## YNa₂SO₄F₃ in P2₁/c, no. 14
ML-r2SCAN meta-GGA results
electronic contribution to the dielectric constant: 2.27